Approximate values: calculated results with some random noise added.

Method: approximate HSE06; property: charge-state transition level (0/-) under the CBM; structure: Zr on Y's site in cubic Y2O3 (Ia-3); value: about 0.59 eV.
The entry for a vacancy–indium defect pair (Vac_O–In_Hf) in monoclinic HfO2 (P21/c) records the approximate r2SCAN charge-state transition level (-/2-) referenced to the VBM as 4.4 eV.
The VBO (bottom layer − the top layer) that approximate r2SCAN+rVV10 with HSE06 band edges assigns to the PtS2/ZrS2 vdW heterojunction (remark: this method failed a lab check: barrier for holes) is -0.2 eV.
Question: For vanadium migration by the interstitial mechanism in InP (F-43m, zinc-blende, charge +3, unpaired electrons: 2) (remark: The program warned of excitonic_instability at the lowest form or on the highest hop, so an electronic state may not be the lowest), what is the Em (3D) in approximate r2SCAN? Answer: about 1.19 eV.
